Predictions of a model fitted to DFT for materials that may not exist (not first-principles results).

Formula  Space group  Case  Theory  Remark  Result
AsIrS  Pmn21  -  ML-r2SCAN  -  SOC-corrected cohesive energy 4.76 eV/atom
Ga0.8125In0.1875As/AlP0.875As0.125 heterojunction, (001) orientation, at the in-plane lattice constant of GaAs  -  -  ML-HSE06 + SOC  -  estimated Eg(AlAs0.125P0.875) 1.86 eV
CoPd7Pt4  P-3m1  -  ML-r2SCAN  -  product of resistivity and electron mean free path along the least favourable axis 18.1 ×10⁻¹⁶ Ω m²
F3KMnO3P  P21/c  -  ML-r²SCAN+U+rVV10  -  density-of-states mass md* for holes 6.9 m0
KNaPuBr6  P-31c  -  ML-r²SCAN+rVV10  -  hole effective mass along the c axis 9.7 m0
As2CaGa2O7  R32  -  ML-r²SCAN shifted to the HSE06 gap  -  RI at 589 nm 1.80
BaCuSb2  P4/nmm  -  ML-r²SCAN+rVV10  -  imaginary dielectric function ε2 (interband only) at 1.5 eV 3.79
C6Ca5O45Sn10Te4  I222  -  ML-r²SCAN+U and HSE06  -  wavenumber ν̃ of the most intense IR line 1315 cm⁻¹
strontium pyrovanadate (Sr2V2O7)  Ima2  -  ML-r2SCAN  -  magnetization M 0.000 μ_B/atom
Ga2Ge7Pt3Si7Ti7  P-3  -  ML-r2SCAN  probably metallic, and in good metals electrons carry most of the heat  minimum lattice thermal conductivity κ_min 1.08 W/(m K)
Pd6MgSi  I-42m  -  ML-r2SCAN  -  elastic stiffness C44 60.8 GPa
Ti5C4N  Immm  -  ML-r2SCAN  -  solar absorptance αs (opaque) 52.2 %
B4Ca2Ru5  Fmmm  -  ML-r2SCAN  -  spectral reflectance R(λ) at 650 nm 47.7 %
tetragonal aluminum sulfide  -  (110) surface  ML-r2SCAN  -  estimated surface gap 1.99 eV
K2Sr2BeV2O9  P21  -  ML-HSE06  -  estimated Eg (direct) 5.42 eV
Hf2Ni4Sb4Y  I-42m  -  ML-r2SCAN  -  energy-harvesting figure of merit FOM_max 0.15 GPa
amorphous Sn55Al20Mo20Ta5 oxide  -  -  ML-r²SCAN with HSE06's shift  a learned potential made the glass; this method failed a lab check  refractive index at a wavelength of 633 nm 2.001
AgCsHf4LiNaO10  C2  -  ML-r²SCAN + SOC  -  SOC-induced valence-band spin splitting 15.16 meV
Sc3CoC4  Immm  -  ML-r2SCAN  -  color coordinate L* 71.9
BrCo2Cs5S4  I4mm  -  ML-r2SCAN  -  vibrational contribution to the free energy at 600 K -229 meV per atom
Sb2SeBr4  P1  -  ML-r²SCAN+rVV10 shifted to the HSE06 gap  -  absorption coefficient at 589 nm from direct transitions 0.0 per μm
Rb3GaGe3AsSe7  P-1  -  ML-r²SCAN+rVV10  -  estimated Eg (direct) 1.77 eV
Au6ZnZr  Pmm2  -  ML-r2SCAN  -  DOS at the Fermi level 0.348 per eV per atom
LaV3Fe5W4Cl  P3m1  -  ML-r2SCAN  -  estimated band-gap energy (incl. SOC) 0.00 eV
P63/mmc Tc(0001) on F-43m CdSe(110)  -  -  ML-r²SCAN+rVV10  -  interface dipole 0.56 eV
NiFe2PdO6  R3  -  ML-r²SCAN+U  -  ωLO,max at Γ 644 cm⁻¹
Cr4Sn5Zr2  Ibam  -  ML-r2SCAN  probably metallic, and in good metals electrons carry most of the heat  minimum lattice thermal conductivity κ_min 0.730 W/(m K)
KNb3O10Sr2  P4/mmm  -  ML-r2SCAN  -  Pugh's ratio B/G 2.10
BeCaSe4Zn2  I-42m  antisite Ca on the Zn sublattice (CaZn), at the defect's most favorable μ limit  ML-r²SCAN+rVV10 with HSE06 band edges  further charges may be stable  charge-state 0 formation energy (EF at the VB maximum) 0.77 eV
Nd2BeCu4SnTe8  Pm  -  ML-r²SCAN+rVV10 and r²SCAN  -  maximum e33 over all directions 0.27 C m⁻²
Ba6BiI3Te2  C2/m  -  ML-r²SCAN+rVV10  -  unscreened Drude ħω_p 3.03 eV
AgNi7Sb2  I4/mmm  -  ML-r2SCAN  -  imaginary dielectric function ε2 (interband only) at 3 eV 9.8